Estimates, from a fitted model

# ML-estimated dielectric constant; ML-estimated incompressibility [GPa]; ML-estimated fundamental band gap [eV]; ML-estimated room-temperature thermal conductivity [W/(cm K)]
CeScSeO2: 19.3 110 2.3 0.036
La0.79Y0.21TaO2N: 33.9 172 1.9 0.076
Bi3Al5O12: 13.2 121 3.2 0.054
Na3BaC2BrO6: 7.6 40.5 5.4 0.011
Cs2Rb3GaO4: 10.6 34.1 3.4 0.0075
YTiNbO6 (Pbcn): 24.9 143 3.6 0.026
CaI0.12Cl1.88: 6.3 23.5 7.1 0.019
Ca4YbP3O10: 10.1 84 2.8 0.026
NdInS3: 21.0 76 1.6 0.011
SrMg2Ge2O7: 8.3 87 5.2 0.025
Y2FeS4: 11.9 74 1.6 0.022
NbLiPbO4: 41.4 59 3.5 0.013
Zr2CI12: 6.8 9.4 1.9 0.0067
NaPC: 6.8 20.2 3.0 0.036
BaCu3Ti4S12: 35.0 79 0.32 0.0076
YbTiSbO6 (Pbcn): 19.4 166 3.7 0.047
La2B6H6O15: 8.0 74 7.0 0.025
K0.2Rb0.8CoF3: 6.4 72 4.5 0.025
La1.2Sr2.5Ba0.2NbO7.35: 31.0 115 4.1 0.013
Li2BaCO4: 9.1 60 6.1 0.019
Mn3V6Cu3SiO23: 10.6 87 1.8 0.022
Bi0.12Y0.88VO4: 13.1 132 3.4 0.061
Sr2Si2SnS7: 13.4 38.2 2.9 0.008
Na0.97K0.03Cl: 5.7 24.9 8.4 0.049
BaTi2PbO6 (P4mm): 402 99 3.4 0.023
HoMgAsO: 19.0 91 2.0 0.039
NdTiNbO6: 34.7 139 3.5 0.021
CaTi2(BO4)2: 20.0 113 3.7 0.032
MgHfTa2O8: 22.0 186 4.6 0.027
K2SeO3: 6.4 24.7 5.0 0.014
NdGaN2: 22.2 151 2.7 0.058
CsLa(CO3)2: 8.3 46.2 6.0 0.014